# Machine-learning estimates for real and hypothetical materials (not calculations)

ML-r2SCAN+rVV10 run on K(110) deposited on NbN(001) (rock salt type) (remark: this method failed a lab check) finished: separation work = 0.55 J/m2
ML-r2SCAN run on Ca5Zn3(110) slab in I4/mcm finished: workfunction = 2.83 eV
ML-r2SCAN+rVV10 with HSE06 band edges run on Ti(0001) deposited on MgTiO3(10−14) (ilmenite type) finished: barrier height ΦBn = 0.75 eV
ML-r2SCAN run on Sc4Hf2Zr in Immm finished: predicted energy gap = 0.00 eV
ML-r2SCAN+rVV10 run on Ba2La3YS8 in P-62c finished: predicted energy gap = 2.06 eV
ML-r2SCAN+rVV10 run on amorphous Si25As29Te46 (remark: a learned potential made the glass) finished: ΔE_form = 0.06 eV per atom
ML-r2SCAN+rVV10 run on 1L-PtS2/Ti(11-20) finished: ideal work of separation (unrelaxed) = 6.97 J/m2
ML-r2SCAN+rVV10 run on 1L-TiS3/Pd(110) finished: ideal work of separation (unrelaxed) = 1.84 J/m2
ML-HSE06 run on SrCuCrF6 in P212121 finished: predicted energy gap = 2.99 eV
ML-HSE06 + spin-orbit coupling run on GaAs/In0.1875Al0.1875Ga0.625P, pseudomorphic on GaAs(001) (remark: this method failed a lab check) finished: conduction band offset Ec(In0.1875Al0.1875Ga0.625P) − Ec(GaAs) = 0.14 eV
ML-RPBE run on CaRu2Be2(011) slab in Fddd finished: adsorption energy of atomic hydrogen at the GGA-RPBE level = -0.73 eV
ML-HSE06 run on In7BAs8S32 in P-4 finished: predicted energy gap = 2.86 eV
ML-r2SCAN+rVV10 run on 1L-arsenene/ZrN(100) finished: ideal work of separation (unrelaxed) = 1.34 J/m2
ML-r2SCAN run on Fe in the Cu matrix (T = 750 K) finished: Gibbs energy of GB segregation = -0.14 eV
an ML model of a dielectric-dependent hybrid + spin-orbit coupling run on BaTiO3/KTa0.5Nb0.5O3, pseudomorphic on GdScO3(001) (remark: this method failed a lab check) finished: valence band offset Ev(BaTiO3) − Ev(KTa0.5Nb0.5O3) = 0.33 eV
ML-r2SCAN run on Rh in the Cu matrix (T = 650 K) finished: Gibbs energy of GB segregation = -0.13 eV
ML-r2SCAN+rVV10 run on Pm-3m ScPt(110) on F-43m AlAs(110) (remark: this method failed a lab check) finished: ideal work of separation (W_sep) = 1.80 J/m2
ML-r2SCAN run on SAl5 in P321 finished: predicted energy gap = 0.00 eV
an ML model of the study of a defect (r2SCAN+rVV10, against HSE06's band edges, with one trapped carrier's self-interaction removed) run on Mg2CdSeS2 in Cmc21, Cr(Mg) (remark: further charges may be stable) finished: defect formation energy at mid-gap under the most favorable growth conditions = 0.92 eV
ML-r2SCAN+rVV10 run on Pt2Si(101)/La2Si2O7(001) stack (remark: this method failed a lab check) finished: ideal work of separation (W_sep) = 0.91 J/m2
ML-r2SCAN run on CaBe2WN4 in Pmn21 finished: predicted energy gap = 3.22 eV
ML-r2SCAN run on BaPtV2O8 in C2/m, neutral Ba vacancy, Ba-rich finished: formation enthalpy = 10.02 eV
ML-r2SCAN+rVV10 run on GeCu2As4 in I4/mmm finished: predicted energy gap = 0.00 eV
ML-r2SCAN with HSE06 band edges run on SrGe/CdTe(110) stack (remark: this method failed a lab check) finished: barrier height ΦBn = -0.22 eV